Surrogate-model predictions

Within ML-estimated r²SCAN+rVV10, Fm-3m KBr(110) on Pm-3m Sr3BiN(110) is found to have a work per unit area to separate the interface into two free surfaces of 0.44 J/m2.
cubic LuMg (100) grown on tetragonal In (101) was studied in ML-estimated r²SCAN+rVV10, where its work per unit area to separate the interface into two free surfaces equals 2.32 J/m2.
Within ML-estimated r²SCAN+rVV10, orthorhombic SrBi₂Ta₂O₉ (100) grown on cubic PbTiO₃ (100) is found to have a work per unit area to separate the interface into two free surfaces of 1.63 J/m2.
cubic Ir (110) grown on tetragonal Hf₃Ge (110) was studied in ML-estimated r²SCAN+rVV10, where its work per unit area to separate the interface into two free surfaces equals 6.71 J/m2.
orthorhombic SrNbO₃ (010) grown on cubic BaO (100) was studied in ML-estimated r²SCAN+rVV10 (remark: this method failed a lab check: work of separation), where its work per unit area to separate the interface into two free surfaces equals 2.79 J/m2.
Within ML-estimated r²SCAN+rVV10, Mo(110) on Ta-ended TaB2(0001) (aluminium diboride structure) (remark: this method has passed no lab check, and failed one on pairs that react) is found to have a reversible work per unit area to separate the interface into two free surfaces of 5.61 J/m2.
orthorhombic Ta₅B₆ (010) grown on hexagonal ScB₂ (101̄1) was studied in ML-estimated r²SCAN+rVV10, where its work per unit area to separate the interface into two free surfaces equals 4.74 J/m2.
Within ML-estimated r²SCAN+rVV10, P63/mcm Ti5Si3(10-10) on R-3c LaAlO3(11-20) (remark: this method failed a lab check: work of separation) is found to have a work per unit area to separate the interface into two free surfaces of 2.42 J/m2.
Within ML-estimated r²SCAN+rVV10, cubic Cu (110) grown on hexagonal Cd (101̄1) is found to have a work per unit area to separate the interface into two free surfaces of 2.41 J/m2.
Within ML-estimated r²SCAN+rVV10, tetragonal MgSiAs₂ (100) grown on orthorhombic RuP₂ (010) is found to have a work per unit area to separate the interface into two free surfaces of 1.7 J/m2.
cubic NbRh₃ (100) grown on tetragonal CdGeAs₂ (101) was studied in ML-estimated r²SCAN+rVV10 (remark: this method failed a lab check: work of separation), where its work per unit area to separate the interface into two free surfaces equals 2.86 J/m2.
hexagonal InN (101̄0) grown on orthorhombic CsS (011) was studied in ML-estimated r²SCAN+rVV10, where its work per unit area to separate the interface into two free surfaces equals 0.77 J/m2.